NiVO₄ (I4₁md) | ML-r2SCAN+U | vibrational free energy at 298 K 53 meV/atom
germanium telluride (GeTe) (P6₃/mmc) | ML-r2SCAN meta-GGA | ρ_0λ along the best axis 66.5 ×10⁻¹⁶ Ω m²